A fitted model's guesses for real and hypothetical materials:

ML-r²SCAN+rVV10 run on Eu3 Mg1 Sn1 Te5 (Imm2) finished: estimated energy gap = 0.00 eV
ML-HSE06+SOC run on CdS₀.₀₆₂₅Se₀.₃₁₂₅Te₀.₆₂₅–Hg₀.₅₆₂₅Cd₀.₄₃₇₅Te heterointerface, strained to CdTe (001) (remark: this method failed a lab check) finished: E_c(Hg₀.₅₆₂₅Cd₀.₄₃₇₅Te) - E_c(CdS₀.₀₆₂₅Se₀.₃₁₂₅Te₀.₆₂₅) = -0.38 eV
ML-r²SCAN with HSE06 band edges run on tristrontium tungstate (R3̄), F_O defect, in the growth that favours it most (remark: further charges may be stable) finished: formation energy (E_F = E_g/2) = -0.57 eV
ML-r²SCAN+rVV10 run on silicon phosphorus oxynitride glass (P/(Si+P) = 0.21, N/(N+O) = 0.37) (remark: a learned potential made the glass) finished: E = 121 GPa
ML-r2SCAN run on B1 Ga3 Se6(011) (Pnma) finished: ionization energy = 5.78 eV
ML-r2SCAN run on Ca₃Al deposited on amorphous HfSiO₄ (remark: a learned potential made the glass; this method failed a lab check) finished: EWF = 3.64 eV
ML-r²SCAN with HSE06's shift run on Sb₀.₈₄Te₀.₁₆ glass (remark: a learned potential made the glass; this method failed a lab check) finished: estimated Tauc gap = 0.27 eV
ML-r²SCAN+rVV10 run on ScSe(100) with a Hf₂Ge(112) overlayer (remark: this method failed a lab check) finished: separation work = 1.88 J/m2
ML-r2SCAN run on Mo deposited on amorphous ZrO₂ (remark: a learned potential made the glass; this method failed a lab check) finished: EWF = 4.03 eV
ML-r2SCAN run on V6PdSi (Pm-3) finished: ω_p = 2.44 eV
ML-r2SCAN run on Ca2YScVN5 (P21/c), neutral N vacancy, N-rich finished: E_f = 2.85 eV
ML-r²SCAN+rVV10 run on amorphous La26.1K23.2O50.7 (remark: a learned potential made the glass) finished: E = 45.1 GPa
ML-r2SCAN run on Al1 Au1 Bi1 (P4/nmm) finished: bulk elastic modulus = 67 GPa
ML-r2SCAN run on Hf1 N4 U1 Zr2 (R3m) finished: bulk elastic modulus = 236 GPa
ML-r2SCAN run on Ba2 Nb1 O6 Zr1 (P2₁/c), at 300 K finished: monoisotopic lattice thermal conductivity = 3.9 W/m-K
ML-r2SCAN run on cuprous aluminate (R3̄m), copper–aluminum anti-site defect pair, charge: 0 finished: ΔE for site exchange of a nearby atom pair = 3.81 eV
ML-r²SCAN with HSE06 band edges run on SrB4S7 (Pmn21), S vacancy, in the growth that favours it most (remark: further charges may be stable) finished: formation energy (E_F = E_g/2) = 2.59 eV
ML-r²SCAN+rVV10 run on ZrSiTe contact to monolayer ZrS₂ finished: unrelaxed separation energy per unit area = 0.26 J/m2
ML-r²SCAN+rVV10 run on Cl6 Fr1 Ta1 (P2₁) finished: hole effective mass m_p* = 7.7 mₑ
ML-r²SCAN+rVV10 run on Mo1 S10 Ta3 Tm1 (Pmmn) finished: shear modulus μ = 29.4 GPa
ML-r2SCAN run on SnS (Pnma) finished: electronic dielectric permittivity ε_el (r2SCAN meta-GGA) = 12.5
ML-r2SCAN run on Cd3 S2 Te1(011) (Imm2) finished: ionization energy = 5.90 eV
ML-HSE06+SOC run on In0.375Ga0.625As0.4375Sb0.5625/GaSb on In0.875Al0.125As(001) (remark: this method failed a lab check) finished: E_c(GaSb) - E_c(In₀.₃₇₅Ga₀.₆₂₅As₀.₄₃₇₅Sb₀.₅₆₂₅) = 0.52 eV
ML-r²SCAN with HSE06 band edges run on LaGa₂ contact to Ge(111) (remark: this method failed a lab check) finished: n-type Schottky barrier height = 0.40 eV
ML-r2SCAN run on Cu2 Rb2 S4 U1 (C2/m) finished: shear modulus μ = 23.0 GPa
ML-r²SCAN with hybrid band edges run on amorphous Be₀.₇Eu₀.₃O₁.₁₅/monolayer MoS₂ (remark: a learned potential made the glass; this method failed a lab check) finished: electron injection barrier = 3.15 eV
ML-r²SCAN+rVV10 run on P6/mmm ThIr5(10-10) on P6/mmm CoSn(20-21) (remark: this method failed a lab check) finished: separation work = 3.69 J/m2
ML-r2SCAN run on Zr₀.₈₉Y₀.₁₁O₁.₉₄ glass (remark: a learned potential made the glass) finished: static relative permittivity ε_r = 23.6
ML-r²SCAN+rVV10 run on As1 Cd2 I1 (R3̄m) finished: bulk elastic modulus = 38.4 GPa
ML-r2SCAN run on Au1 Cu1 In1 Zr1 (F4̄3m) finished: bulk elastic modulus = 134 GPa
ML-r2SCAN run on amorphous SiO2/HfO2 with an oxide layer of 50% Mg and 50% Yb (remark: a learned potential made the glass; this method failed a lab check; the HfO2 is largely crystalline) finished: Vth change = -0.306 V
ML-RPBE run on Bi3 Hf8 N3 Y1(010) (P2/m) finished: E_ads of CO (RPBE) = -2.21 eV